Estimates, from a fitted model

Columns: ML-estimated band gap [eV]; ML-estimated Debye temperature [K]
CdSe0.51S0.49: 2.01 197
ClHgSe: 2.36 137
Mg0.8Ni0.2F2: 6.65 608
SrLi4As2: 1.80 392
Sr2ScTlO5: 2.93 358
Sr2In2S5 [Pbca]: 2.84 246
Ti0.9Co0.1O2: 2.85 645
Ca0.95Ba0.05IrO3: 0.26 403